Estimates from a network trained on simulations for possibly hypothetical materials.

According to ML-r2SCAN+rVV10, MgGeTe2 in P3m1 has a largest phonon frequency in the Brillouin zone of 285 1/cm.

According to ML-r2SCAN, NaCuThS3 in Cmcm has a frequency of the most intense IR-active phonon of 182 1/cm.